triclinic ScTi9As9 [No. 2], (010)-oriented surface / ML-r²SCAN / specific surface energy 1.11 J m⁻²